Calculated results with some random noise added

1. zinc blende Si$_{0.5}$Ge$_{0.5}$, complex formed by a boron substitutional on germanium and fluorine at an interstitial site, compositionally ordered alloy: approximate HSE (remark: B_Ge–F_i can rearrange into a lower defect; F_i can rearrange into a lower defect) pair binding energy for (B$_\text{Ge}$-F$_\text{i}$) (q = -2) formed from B$_\text{Ge}$ (q = -1) + F$_\text{i}$ (q = -1) (energy released on pairing) -0.24 eV
2. quartz (SiO$_2$) (#154), complex formed by a sulfur substitutional on oxygen and a tin substitutional on silicon: approximate HSE pair binding energy for Fermi energy at mid-gap (energy released on pairing) 0.79 eV
3. zircon-type HfSiO$_4$ (#141), interstitial palladium (Pd$_\text{i}$) diffusion, q = 0: approximate r²SCAN migration barrier along [0 0 1] 0.19 eV
4. sapphire (Al$_2$O$_3$), complex formed by a carbon substitutional on aluminum and a zinc substitutional on aluminum: approximate HSE transition level ε(0/−) measured from the VBM 5.47 eV
5. 4H-SiC, complex formed by a nitrogen substitutional on carbon and a nitrogen substitutional on carbon: approximate HSE pair binding energy for Fermi energy at mid-gap (energy released on pairing) -0.51 eV
6. α-SnO (P4/nmm), N on O's site next to a vacancy of Sn: approximate HSE transition level ε(−/3−) measured from the VBM 0.42 eV
7. polar orthorhombic HfO$_2$ (#29), complex formed by a zirconium substitutional on hafnium and a zirconium substitutional on hafnium: approximate HSE transition level ε(0/−) measured from the VBM 5.88 eV
8. zinc-blende InP (F-43m), Be on In's site next to a vacancy of P: approximate HSE pair binding energy for neutral defects (energy released on pairing) 1.64 eV
9. cubic BN (#216), complex formed by a beryllium substitutional on boron and a boron vacancy: approximate HSE (remark: Be_B–v_B can rearrange into a lower defect) pair binding energy for (Be$_\text{B}$-V$_\text{B}$) (q = -1) formed from Be$_\text{B}$ (q = -1) + V$_\text{B}$ (q = 0) (energy released on pairing) 0.67 eV
10. CdTe, complex formed by an iodine substitutional on tellurium and a cadmium vacancy: approximate HSE pair binding energy for (I$_\text{Te}$-V$_\text{Cd}$) (q = -1) formed from I$_\text{Te}$ (q = +1) + V$_\text{Cd}$ (q = -2) (energy released on pairing) 0.78 eV
11. cubic In$_2$O$_3$, complex formed by a magnesium substitutional on indium and a nitrogen substitutional on oxygen: approximate HSE pair binding energy for (Mg$_\text{In}$-N$_\text{O}$) (q = +1) formed from Mg$_\text{In}$ (q = -1) + N$_\text{O}$ (q = +2) (energy released on pairing) 1.36 eV
12. rutile GeO$_2$ (#136), migration of the S$_\text{O}$–V$_\text{O}$ pair, q = 0: approximate r²SCAN three-dimensional migration energy 3.52 eV
13. GaN, complex formed by an indium substitutional on gallium and a nitrogen vacancy: approximate HSE pair binding energy for (In$_\text{Ga}$-V$_\text{N}$) (q = 0) formed from In$_\text{Ga}$ (q = 0) + V$_\text{N}$ (q = 0) (energy released on pairing) 0.89 eV
14. HfZrO4 (Pc), Ga on Hf's site next to Y on Hf's site, an ordered alloy: approximate HSE (remark: the host may rearrange around Ga_Hf–Y_Hf(0)) transition level ε(0/−) measured from the VBM 0.83 eV
15. m-ZrO$_2$, complex formed by a titanium substitutional on zirconium and fluorine at an interstitial site: approximate HSE (remark: Ti_Zr–F_i can rearrange into a lower defect; F_i can rearrange into a lower defect) pair binding energy for (Ti$_\text{Zr}$-F$_\text{i}$) (q = -1) formed from Ti$_\text{Zr}$ (q = 0) + F$_\text{i}$ (q = -1) (energy released on pairing) 0.14 eV
16. rutile SnO$_2$ (#136), complex formed by an aluminum substitutional on tin and an indium substitutional on tin: approximate HSE pair binding energy for (Al$_\text{Sn}$-In$_\text{Sn}$) (q = -2) formed from Al$_\text{Sn}$ (q = -1) + In$_\text{Sn}$ (q = -1) (energy released on pairing) -0.29 eV
17. cubic Cu$_2$O (#224), complex formed by a chlorine substitutional on oxygen and an oxygen vacancy: approximate HSE transition level ε(0/−) measured from the VBM 1.97 eV
18. GaAs, complex formed by a sulfur substitutional on arsenic and hydrogen at an interstitial site: approximate HSE pair binding energy for Fermi energy at mid-gap (energy released on pairing) 0.75 eV
19. AlN, complex formed by a beryllium substitutional on aluminum and a zirconium substitutional on aluminum: approximate HSE transition level ε(+/0) measured from the VBM 0.38 eV
20. cubic Y$_2$O$_3$ (#206), complex formed by an oxygen vacancy and an oxygen vacancy: approximate HSE pair binding energy for (V$_\text{O}$-V$_\text{O}$) (q = 0) formed from V$_\text{O}$ (q = 0) + V$_\text{O}$ (q = 0) (energy released on pairing) 0.07 eV
21. MgO (Fm-3m), F on O's site next to Sc on Mg's site: approximate HSE pair binding energy for neutral defects (energy released on pairing) 0.33 eV
22. A-La$_2$O$_3$, complex formed by a germanium substitutional on lanthanum and a hafnium substitutional on lanthanum: approximate HSE (remark: the host may rearrange around Ge_La–Hf_La(0)) transition level ε(2+/0) measured down from the CBM 2.24 eV
23. β-Si3N4 (P63/m), vacancy of N next to interstitial H: approximate HSE pair binding energy for (V$_\text{N}$-H$_\text{i}$) (q = -2) formed from V$_\text{N}$ (q = -1) + H$_\text{i}$ (q = -1) (energy released on pairing) 1.47 eV
24. β-Ga$_2$O$_3$ (#12), complex formed by a zinc substitutional on gallium and a zinc substitutional on gallium: approximate HSE pair binding energy for neutral defects (energy released on pairing) 0.67 eV